ML estimates (not simulated directly):

Y5Sb3Se in #193, Sb_Y + Y_Sb antisite pair, charge: 0 by ML-DFT (r2SCAN) -> energy to exchange two nearby atoms 4.91 eV
MgB2C2 in #62, C_B + B_C antisite pair, charge: 0 by ML-DFT (r2SCAN) -> energy to exchange two nearby atoms 1.18 eV
GeAs2O5 in #62, As_Ge + Ge_As antisite pair, charge: 0 by ML-DFT (r2SCAN) -> energy to exchange two nearby atoms 1.82 eV
GaTa3Te6 in #182, Ga_Ta + Ta_Ga antisite pair, charge: 0 by ML-DFT (r2SCAN) -> energy to exchange two nearby atoms 2.10 eV
La6ThRh12 in #148, Th_La + La_Th antisite pair, charge: 0 by ML-DFT (r2SCAN) -> energy to exchange two nearby atoms -0.10 eV
CaSn3Au12 in #221, Au_Ca + Ca_Au antisite pair, charge: 0 by ML-DFT (r2SCAN) -> energy to exchange two nearby atoms 0.52 eV
NbRh in #123, Nb_Rh + Rh_Nb antisite pair, charge: 0 by ML-DFT (r2SCAN) -> energy to exchange two nearby atoms 1.34 eV
W2SiO6 in R3m, W and Si on each other's sites, charge: 0 by ML-DFT (r2SCAN) -> energy to exchange two nearby atoms 2.39 eV
InGeC2 in #11, In_C + C_In antisite pair, charge: 0 by ML-DFT (r2SCAN) -> energy to exchange two nearby atoms 4.37 eV
Ba3BiSb in #14, Sb_Bi + Bi_Sb antisite pair, charge: 0 by ML-DFT (r2SCAN) -> energy to exchange two nearby atoms 0.07 eV
WRu6Ir in P-6m2, W and Ru on each other's sites, charge: 0 by ML-DFT (r2SCAN) -> energy to exchange two nearby atoms 0.00 eV
NaCdAlAs2 in #36, Na_Al + Al_Na antisite pair, charge: 0 by ML-r2SCAN+rVV10 -> energy to exchange two nearby atoms 1.70 eV
SrZnNiF6 in #163, Zn_Ni + Ni_Zn antisite pair, charge: 0 by ML-r2SCAN+U -> energy to exchange two nearby atoms 0.08 eV
ScCo2BC in #63, Co_B + B_Co antisite pair, charge: 0 by ML-DFT (r2SCAN) -> energy to exchange two nearby atoms 2.01 eV
Ca2AgSn in #123, Ag_Sn + Sn_Ag antisite pair, charge: 0 by ML-DFT (r2SCAN) -> energy to exchange two nearby atoms 0.32 eV
SrCu4Ag in #216, Ag_Cu + Cu_Ag antisite pair, charge: 0 by ML-DFT (r2SCAN) -> energy to exchange two nearby atoms 0.02 eV
Dy(SeO3)Cl in #62, Cl_O + O_Cl antisite pair, charge: 0 by ML-DFT (r2SCAN) -> energy to exchange two nearby atoms 3.02 eV
pyrochlore ruthenate Eu2Ru2O7, Eu_Ru + Ru_Eu antisite pair, charge: 0 by ML-DFT (r2SCAN) -> energy to exchange two nearby atoms 2.85 eV
Ti2GaSi3 in #20, Ga_Si + Si_Ga antisite pair, charge: 0 by ML-DFT (r2SCAN) -> energy to exchange two nearby atoms 0.03 eV
HfAu2B in #14, B_Au + Au_B antisite pair, charge: 0 by ML-DFT (r2SCAN) -> energy to exchange two nearby atoms 3.04 eV
HoCuSb2 in #129, Cu_Sb + Sb_Cu antisite pair, charge: 0 by ML-DFT (r2SCAN) -> energy to exchange two nearby atoms 2.81 eV
Ni2GeO4 in Fd-3m, Ni and Ge on each other's sites, charge: 0 by ML-r2SCAN+U -> energy to exchange two nearby atoms 2.88 eV
Sm2O2(SO4) in #15, O_S + S_O antisite pair, charge: 0 by ML-DFT (r2SCAN) -> energy to exchange two nearby atoms 11.95 eV
Ge2V2C3 in C2/m, Ge and V on each other's sites, charge: 0 by ML-DFT (r2SCAN) -> energy to exchange two nearby atoms 2.94 eV